Output of a DFT surrogate for known or invented materials (not simulated directly)

monoclinic selenium dioxide (C2/c), substitutional N on the Se site; ML-r²SCAN+rVV10 with HSE06 band edges (remark: further charges may be stable); trap level Et − Ev (-/0) 1.74 eV
rhombohedral CsRb(BH4)2 (R-3m), H vacancy; ML-hybrid DFT (HSE06) (remark: further charges may be stable); trap level Et − Ev (-/0) 6.04 eV